Properties predicted by machine learning

We ran ML-r2SCAN+U+rVV10 on NaVCl4 (C2/c) and found that its CBM effective mass is 11 mₑ.
We ran ML-r2SCAN+rVV10 on Li2MnHf2Se6 (lithium manganese hafnium selenide) (C2/m, monoclinic) and found that its CBM effective mass is 0.6 mₑ.
When Nd2Sn2O7 (neodymium tin oxide) (P21/c, monoclinic) is calculated with ML-DFT (r2SCAN), the CBM effective mass is 0.5 mₑ.
We ran ML-DFT (r2SCAN) on CrInO3 (P63/mmc) and found that its CBM effective mass is 0.4 mₑ.
When Mg3Ni3MnO8 (magnesium nickel manganese oxide) (C2/m, monoclinic) is calculated with ML-r2SCAN+U, the CBM effective mass is 2.2 mₑ.
We ran ML-r2SCAN+rVV10 on Rb6Br5F (C2/m, monoclinic) and found that its CBM effective mass is 0.4 mₑ.
We ran ML-r2SCAN+rVV10 on C6H5BiCl2O2 (P21/c) and found that its CBM effective mass is 2.8 mₑ.
We ran ML-r2SCAN, without spin-orbit coupling, over all directions on Cs3VSe4 (cesium vanadium selenide) (Pnma, orthorhombic) and found that its CBM effective mass is 4 mₑ.